Estimates, from a fitted model

For each compound: ML-estimated direct gap [eV]; ML-estimated average atomic volume [Å³]; ML-estimated Debye θ [K]
Ce6Si3Sb2S20: 2.1, 24, 269
RhAlO$_3$ (rhodium aluminum oxide): 2.4, 9.3, 635
Sn0.92In0.08S: 1.3, 25, 218
K0.26Na0.74Cl: 7.9, 25, 287
AgDyCs2Ge3I18: 1.7, 42, 108
BiCl$_5$H$_{16}$I$_2$O$_5$ (No. 19): 3.6, 15.1, 185
BiS$_{0.72}$Se$_{0.28}$I: 1.5, 31, 133
In$_2$N$_4$Se: 2.3, 15.1, 349
BiGeTe$_3$: 0.47, 32, 163
Nd2Re2O7 (Fd-3m): 1.2, 12.8, 432
O$_6$SnY$_2$Zn: 5.2, 12.4, 459
Pd$_3$S$_4$Tl$_2$: 1.4, 21, 168
SrZrSTe2: 0.67, 29, 212
Fe$_{0.8832}$Sm$_{0.0368}$O (iron samarium oxide): 1.1, 10.3, 461
(HfH3NH3)3Ag2I9: 2.2, 19.3, 153
Sn0.1Ge0.9S: 1.5, 22, 259
Ge$_3$LiLuO$_8$: 5.7, 12.2, 419